Surrogate-model predictions

formula  case  method  diffusion barrier [eV]
diamond  Fe atom at an interstitial site in the 0 charge state  surrogate r2SCAN  1.27